# A fitted model's guesses for materials that may not exist

Crystal & Symmetry & Case & Functional & HSE06-D4 adsorption energy of OH [eV] \\
\hline
BaP3O8 & No. 11 & (10-1)-oriented surface & an ML model of the study of adsorption in HSE06+D4 (starting from r2SCAN's structures) & 1.3 \\